ML-r²SCAN with HSE06 band edges gives HfRh/GaN(000-1) (remark: this method failed a lab check) an n-type Schottky barrier of 0.8 eV.

ML-r²SCAN with HSE06 band edges predicts that Hf5Si3/AlN(10-10) (remark: this method failed a lab check) has an n-type Schottky barrier of 2.4 eV.

ML-r²SCAN with HSE06 band edges predicts that Re/β-Ga2O3(-201) (remark: this method failed a lab check) has an n-type Schottky barrier of 0.3 eV.

ML-r²SCAN with HSE06 band edges gives LuSi/InGaP2(001) (remark: this method failed a lab check) an n-type Schottky barrier of 0.6 eV.

ML-r²SCAN with HSE06 band edges gives NbCo2Ga/diamond(111) (remark: this method failed a lab check) an n-type Schottky barrier of 4.1 eV.

ML-r²SCAN with HSE06 band edges gives TiNi2Ga/SiGe(110) (remark: this method failed a lab check) an n-type Schottky barrier of 0.5 eV.

ML-r²SCAN with HSE06 band edges predicts that BaGe/β-Ga2O3(-201) (remark: this method failed a lab check) has an n-type Schottky barrier of -0.3 eV.

ML-r²SCAN with HSE06 band edges gives Yb3Ge5/AlGaAs2(110) (remark: this method failed a lab check) an n-type Schottky barrier of 0.8 eV.

ML-r²SCAN with HSE06 band edges predicts that Hf3Si2/AlGaN2(10-10) (remark: this method failed a lab check) has an n-type Schottky barrier of 1.4 eV.

ML-r²SCAN with HSE06 band edges gives PtSi on H-terminated diamond(001) (remark: this method failed a lab check) an n-type Schottky barrier of 4.9 eV.

ML-r²SCAN with HSE06 band edges gives CaGe on InGaP2(001) (remark: this method failed a lab check) an n-type Schottky barrier of 0.5 eV.

ML-r²SCAN with HSE06 band edges predicts that WB2/InGaP2(001) (remark: this method failed a lab check) has an n-type Schottky barrier of 0.7 eV.

ML-r²SCAN with HSE06 band edges gives AuGa2/AlN(10-10) (remark: this method failed a lab check) an n-type Schottky barrier of 2.6 eV.

ML-r²SCAN with HSE06 band edges gives Ni3Si on CdZnTe2(110) (remark: this method failed a lab check) an n-type Schottky barrier of 0.5 eV.

ML-r²SCAN with HSE06 band edges predicts that ZrVSi/SiGe(110) (remark: this method failed a lab check) has an n-type Schottky barrier of 0.6 eV.

ML-r²SCAN with HSE06 band edges predicts that HfRh3/CdTe(110) (remark: this method failed a lab check) has an n-type Schottky barrier of 0.1 eV.

ML-r²SCAN with HSE06 band edges predicts that LaPt2/GaN(000-1) (remark: this method failed a lab check) has an n-type Schottky barrier of 1.8 eV.

ML-r²SCAN with HSE06 band edges predicts that W2B/ZnS(110) (remark: this method failed a lab check) has an n-type Schottky barrier of 1.2 eV.

ML-r²SCAN with HSE06 band edges predicts that RuAl/3C-SiC(001) (remark: this method failed a lab check) has an n-type Schottky barrier of 0.7 eV.

ML-r²SCAN with HSE06 band edges predicts that NbB2/ZnO(000-1) (remark: this method failed a lab check) has an n-type Schottky barrier of 0.1 eV.

ML-r²SCAN with HSE06 band edges predicts that RhGa/GaN(10-10) (remark: this method failed a lab check) has an n-type Schottky barrier of 1.2 eV.

ML-r²SCAN with HSE06 band edges predicts that V2AlC/AlP(001) (remark: this method failed a lab check) has an n-type Schottky barrier of 0.5 eV.

ML-r²SCAN with HSE06 band edges predicts that CaGe2 on SiGe(001) (remark: this method failed a lab check) has an n-type Schottky barrier of 0.5 eV.

ML-r²SCAN with HSE06 band edges gives Y2C on AlN(0001) (remark: this method failed a lab check) an n-type Schottky barrier of 2.6 eV.

ML-r²SCAN with HSE06 band edges predicts that YIn on diamond(111) (remark: this method failed a lab check) has an n-type Schottky barrier of 4.1 eV.

ML-r²SCAN with HSE06 band edges predicts that IrSi/AlGaN2(0001) (remark: this method failed a lab check) has an n-type Schottky barrier of 1.8 eV.

ML-r²SCAN with HSE06 band edges predicts that Ta2Co/InAs(001) (remark: this method failed a lab check) has an n-type Schottky barrier of -0.3 eV.

ML-r²SCAN with HSE06 band edges gives Ni3Sn4/InAs(001) (remark: this method failed a lab check) an n-type Schottky barrier of -0.3 eV.

ML-r²SCAN with HSE06 band edges predicts that Ni5Ga3 on O-terminated diamond(111) (remark: this method failed a lab check) has an n-type Schottky barrier of 4.0 eV.

ML-r²SCAN with HSE06 band edges gives ZrRu/H-terminated diamond(111) (remark: this method failed a lab check) an n-type Schottky barrier of 3.9 eV.

ML-r²SCAN with HSE06 band edges predicts that ZrSi2/ZnO(000-1) (remark: this method failed a lab check) has an n-type Schottky barrier of 0.2 eV.

ML-r²SCAN with HSE06 band edges predicts that RuSb/AlGaAs2(001) (remark: this method failed a lab check) has an n-type Schottky barrier of 1.1 eV.